1. Mg<sub>3</sub>NpSe<sub>4</sub> in P2/c: ML-r²SCAN+U and HSE06 ε<sub>s</sub> 18.8
2. ScRhBr6 in P63: ML-r²SCAN ε<sub>s</sub> 6.44
3. NaTiF5 in C2/c: ML-r²SCAN+U and HSE06 ε<sub>s</sub> 8.2
4. ZnBGaTe<sub>4</sub> in I-4: ML-r²SCAN and r²SCAN+rVV10 ε<sub>s</sub> 11.3
5. GeFeAs4O12 in C2/c: ML-r²SCAN+U and HSE06 ε<sub>s</sub> 8.2
6. ordered Ba<sub>1.5</sub>Ca<sub>0.5</sub>NCl in P2<sub>1</sub>: ML-r²SCAN ε<sub>s</sub> 21.7
7. CuYS2 in R3m: ML-r²SCAN and r²SCAN+rVV10 ε<sub>s</sub> 13.8
8. Na<sub>12</sub>Mg<sub>3</sub>NiRu<sub>8</sub>O<sub>24</sub> in Cm: ML-r²SCAN ε<sub>s</sub> 14.8
9. Ca<sub>4</sub>Zn<sub>2</sub>TeMoO<sub>12</sub> in P2<sub>1</sub>/c: ML-r²SCAN ε<sub>s</sub> 25.4
10. ZrCr<sub>2</sub>O<sub>8</sub> in C2/c: ML-r²SCAN ε<sub>s</sub> 12.6
11. LaNbO<sub>4</sub> in C2/c: ML-r²SCANh ε<sub>s</sub> 22.2
12. Sr<sub>2</sub>InGaO<sub>5</sub> in Imma: ML-r²SCAN ε<sub>s</sub> 15.4
13. K<sub>2</sub>LiBS<sub>3</sub> in C2: ML-r²SCAN ε<sub>s</sub> 7.4
14. LaYO<sub>3</sub> in I4<sub>1</sub>/amd: ML-HSE06 ε<sub>s</sub> 19.2
15. KLaSiSe<sub>4</sub> in P2<sub>1</sub>: ML-r²SCAN and r²SCAN+rVV10 ε<sub>s</sub> 10.4
16. CaMgRuH6 in F-43m: ML-r²SCAN ε<sub>s</sub> 15.2